Approximate values: calculated results with some random noise added.

When a GeS(100) (Pnma)/Al5C3N(0001) (P63/mmc) heterostructure is treated with approximate r2SCAN+rVV10 with HSE06 band edges, the valence band offset Ev(GeS) − Ev(Al5C3N) is 0.12 eV.
The approximate r2SCAN+rVV10 with HSE06 band edges result for the valence band offset Ev(CuGaTe2) − Ev(RbHoS2) of a CuGaTe2(110) (I-42d)/RbHoS2(10-14) (R-3m) heterostructure (remark: 4f levels left out) is 1.61 eV.
The approximate r2SCAN+rVV10 with HSE06 band edges number for the valence band offset Ev(KCl) − Ev(GeSe) of a KCl(110) (Fm-3m)/GeSe(001) (Pnma) heterostructure is about -3.6 eV.
For Fm-3m CeO2(110) on Fm-3m AgCl(110), the valence band offset Ev(CeO2) − Ev(AgCl) at the approximate r2SCAN+rVV10 with HSE06 band edges level of theory is about -1.8 eV.
The valence band offset Ev(CaWO4) − Ev(Bi2Te2Se) obtained with approximate r2SCAN+rVV10 with HSE06 band edges for a CaWO4(001) (I41/a)/Bi2Te2Se(0001) (R-3m) heterostructure is about -3.00 eV.
The short answer is that the approximate r2SCAN+rVV10 with HSE06 band edges valence band offset Ev(Cu2SiSe3) − Ev(Gd2O3) for a Cu2SiSe3(010) (Cc)/Gd2O3(110) (Ia-3) heterostructure (remark: 4f levels left out) is about 2.95 eV.
Question: For a BaTiO3(110) (P4mm)/La2Si2O7(011) (P21/c) heterostructure, what is the valence band offset Ev(BaTiO3) − Ev(La2Si2O7) in approximate r2SCAN+rVV10 with HSE06 band edges? Answer: about 0.30 eV.
Within approximate r2SCAN+rVV10 with HSE06 band edges, the valence band offset Ev(ZnCr2O4) − Ev(TiPtGe) for a ZnCr2O4(100) (Fd-3m)/TiPtGe(100) (F-43m) heterostructure comes to -2.0 eV.
For F-43m GaN(110) on Fd-3m La2Hf2O7(110), the valence band offset Ev(GaN) − Ev(La2Hf2O7) at the approximate r2SCAN+rVV10 with HSE06 band edges level of theory is 0.9 eV.
